- interface of β-Ga2O3 with β-Al1.25Ga0.75O3 on β-Ga2O3(−201): an ML model of a dielectric-dependent hybrid + SOC (remark: this method failed a lab check) valence-band edge of the first layer above that of the second layer 0.27 eV
- interface of β-Al0.5Ga1.5O3 with β-Al1.25In0.25Ga0.5O3 on β-Al1.25In0.25Ga0.5O3(001): an ML model of a dielectric-dependent hybrid + SOC (remark: this method failed a lab check) valence-band edge of the first layer above that of the second layer 0.21 eV
- interface of β-Al0.25In0.25Ga1.5O3 with β-Al1.5In0.25Ga0.25O3 on β-Al0.75Ga1.25O3(−201): an ML model of a dielectric-dependent hybrid + SOC (remark: this method failed a lab check) valence-band edge of the first layer above that of the second layer 0.33 eV
- interface of KNbO3 with Ba0.5Pb0.5HfO3 on SrHfO3(001): an ML model of a dielectric-dependent hybrid + SOC (remark: this method failed a lab check) valence-band edge of the first layer above that of the second layer -0.25 eV
- interface of SrZr0.5Ti0.5O3 with AgNbO3 on SrTiO3(001): an ML model of a dielectric-dependent hybrid + SOC (remark: this method failed a lab check) valence-band edge of the first layer above that of the second layer -1.08 eV
- interface of β-In0.25Ga1.75O3 with β-AlIn0.5Ga0.5O3 on β-AlGaO3(001): an ML model of a dielectric-dependent hybrid + SOC (remark: this method failed a lab check) valence-band edge of the first layer above that of the second layer -0.05 eV
- interface of Ba0.5Pb0.5HfO3 with BaHf0.25Ti0.75O3 on PbSnO3(001): an ML model of a dielectric-dependent hybrid + SOC (remark: this method failed a lab check) valence-band edge of the first layer above that of the second layer 0.41 eV
- interface of SrSnO3 with SrZr0.75Ti0.25O3 on PbHfO3(001): an ML model of a dielectric-dependent hybrid + SOC (remark: this method failed a lab check) valence-band edge of the first layer above that of the second layer -0.31 eV